Estimates, from a fitted model

ML-estimated melting point [K]:
MnCaW₃O₈: 1694
NdSnPt₄: 1858
Ti₀.₉₆₅P₀.₀₆₅₃As₀.₀₀₂₇O₁.₉₆₇: 1817
BaIr₃: 1808
Ca2Bi2O2S3: 1313
Zr₀.₇Nb₀.₃N: 3091
Li₃CeF₆: 1149
CeSn₂ (No. 227): 1518
Fe₄C₃: 1531
selenium(II) chloride: 349
Na₃GdS₃: 1377
Mn₈O₁₀F₃: 1540
dithallium trisulfide: 663
ErBe3: 1721
Ag₂HgSiTe₄ (No. 121): 912
Ni₂PI: 1144
Rb₅CaH₇: 797
Rb₀.₄Cs₀.₆Br: 877
CoCd2: 941
PrIn₂Os₂: 1738
Ga₂GeSe₆Sr: 1126
Mn₃Al₃In₇Te₁₂Se₆: 1091
RbYF₄: 1242
K2MgGe5O12 (Ia-3d): 1424